{"formula": "Tb2ZnCoO6", "sg": "R-3", "xc": "ML-r²SCAN+U", "vibrational Helmholtz energy A_vib at 100 K [meV/atom]": 59.7}